A fitted model's guesses for materials that may not exist

We ran ML-r²SCAN+U on Cu3Mg16O19 [R-3, no. 148] and found that its FM stabilisation energy against the most favourable competing order is -3 meV per magnetic atom.